Output of a DFT surrogate for known or invented materials (not simulated directly).

ML-r2SCAN+rVV10 and r2SCAN run on rhombohedral Bi2GeSe4 in R-3m finished: ⟨ħω_LO⟩ = 18.1 meV